Within ML-r2SCAN with HSE06's shift, amorphous Ta40Hf38Ir22 oxide (remark: a learned potential made the glass; this method failed a lab check) is found to have a predicted Tauc gap of 4.24 eV.
the Cu2SnTe3(010) (Imm2)/BaI2(100) (Pnma) interface was studied in ML-r2SCAN+rVV10 with HSE06 band edges (remark: this method failed a lab check), where its electron Schottky barrier equals 1.77 eV.